amorphous HfO2–NiPt interface, with 2 O/nm² at the interface; ML-DFT-r2SCAN (remark: a learned potential made the glass); unrelaxed work of adhesion: 2.14 J m-2
amorphous ZrO2–Co3W interface; ML-DFT-r2SCAN (remark: a learned potential made the glass); unrelaxed work of adhesion: 2.37 J m-2
amorphous ZrO2–AgCa interface, with 7 O/nm² at the interface; ML-DFT-r2SCAN (remark: a learned potential made the glass); unrelaxed work of adhesion: 3.36 J m-2
crystalline Au3Cr on amorphous HfO2 with 7 O/nm² between them; ML-DFT-r2SCAN (remark: a learned potential made the glass); unrelaxed work of adhesion: 2.91 J m-2
amorphous HfO2–crystalline Lu interface; ML-DFT-r2SCAN (remark: a learned potential made the glass); unrelaxed work of adhesion: 4.74 J m-2
amorphous Al2O3–largely disordered Ga3Pb interface, with 2 O/nm² at the interface; ML-DFT-r2SCAN (remark: a learned potential made the glass); unrelaxed work of adhesion: 1.41 J m-2
amorphous HfO2–GaZn interface; ML-DFT-r2SCAN (remark: a learned potential made the glass); unrelaxed work of adhesion: 0.89 J m-2
amorphous Al2O3–Rh3Pb interface, with 4.5 O/nm² at the interface; ML-DFT-r2SCAN (remark: a learned potential made the glass); unrelaxed work of adhesion: 1.80 J m-2
amorphous HfO2–Bi3Ir interface, with 4.5 O/nm² at the interface; ML-DFT-r2SCAN (remark: a learned potential made the glass); unrelaxed work of adhesion: 1.78 J m-2
amorphous Al2O3–crystalline MoTiC2 interface; ML-DFT-r2SCAN (remark: a learned potential made the glass); unrelaxed work of adhesion: 0.94 J m-2
amorphous HfO2–crystalline PdRu interface; ML-DFT-r2SCAN (remark: a learned potential made the glass); unrelaxed work of adhesion: 1.39 J m-2
amorphous ZrO2–crystalline Cr3Ru interface; ML-DFT-r2SCAN (remark: a learned potential made the glass); unrelaxed work of adhesion: 3.12 J m-2
amorphous HfO2–largely disordered BeIr interface, with 7 O/nm² at the interface; ML-DFT-r2SCAN (remark: a learned potential made the glass); unrelaxed work of adhesion: 3.61 J m-2
amorphous HfSiO4–crystalline MoPd interface, with 7 O/nm² at the interface; ML-DFT-r2SCAN (remark: a learned potential made the glass); unrelaxed work of adhesion: 1.24 J m-2
amorphous HfO2–largely disordered LaCo interface; ML-DFT-r2SCAN (remark: a learned potential made the glass); unrelaxed work of adhesion: 3.32 J m-2
amorphous Al2O3–Y3In interface; ML-DFT-r2SCAN (remark: a learned potential made the glass); unrelaxed work of adhesion: 3.38 J m-2
crystalline Mn3IrN4 on amorphous Al2O3; ML-DFT-r2SCAN (remark: a learned potential made the glass); unrelaxed work of adhesion: 1.36 J m-2
amorphous ZrO2–PtSi3 interface; ML-DFT-r2SCAN (remark: a learned potential made the glass); unrelaxed work of adhesion: 2.27 J m-2
amorphous Al2O3–Ti3Zr interface; ML-DFT-r2SCAN (remark: a learned potential made the glass); unrelaxed work of adhesion: 4.03 J m-2
amorphous HfO2–TaZr interface, with 2 O/nm² at the interface; ML-DFT-r2SCAN (remark: a learned potential made the glass); unrelaxed work of adhesion: 3.59 J m-2
amorphous HfO2–crystalline Mo3AlN4 interface, with 2 O/nm² at the interface; ML-DFT-r2SCAN (remark: a learned potential made the glass); unrelaxed work of adhesion: 3.55 J m-2
amorphous Al2O3–TcSi3 interface; ML-DFT-r2SCAN (remark: a learned potential made the glass); unrelaxed work of adhesion: 1.33 J m-2
amorphous SiO2–largely disordered Pb interface; ML-DFT-r2SCAN (remark: a learned potential made the glass); unrelaxed work of adhesion: 0.10 J m-2
amorphous Al2O3–Os3Ta interface; ML-DFT-r2SCAN (remark: a learned potential made the glass); unrelaxed work of adhesion: 2.35 J m-2
amorphous Al2O3–crystalline IrPd interface; ML-DFT-r2SCAN (remark: a learned potential made the glass); unrelaxed work of adhesion: 1.14 J m-2
amorphous ZrO2–Bi3Pd interface; ML-DFT-r2SCAN (remark: a learned potential made the glass); unrelaxed work of adhesion: 0.14 J m-2
amorphous Al2O3–crystalline Y interface, with 4.5 O/nm² at the interface; ML-DFT-r2SCAN (remark: a learned potential made the glass); unrelaxed work of adhesion: 3.84 J m-2
amorphous ZrO2–crystalline HfVN2 interface, with 2 O/nm² at the interface; ML-DFT-r2SCAN (remark: a learned potential made the glass); unrelaxed work of adhesion: 3.91 J m-2
amorphous ZrO2–crystalline CuRh interface; ML-DFT-r2SCAN (remark: a learned potential made the glass); unrelaxed work of adhesion: 1.26 J m-2
crystalline AlRu on amorphous Al2O3 with 4.5 O/nm² between them; ML-DFT-r2SCAN (remark: a learned potential made the glass); unrelaxed work of adhesion: 2.34 J m-2
amorphous ZrO2–crystalline WN interface; ML-DFT-r2SCAN (remark: a learned potential made the glass); unrelaxed work of adhesion: 2.71 J m-2
amorphous ZrO2–Nb3Cr interface; ML-DFT-r2SCAN (remark: a learned potential made the glass); unrelaxed work of adhesion: 3.32 J m-2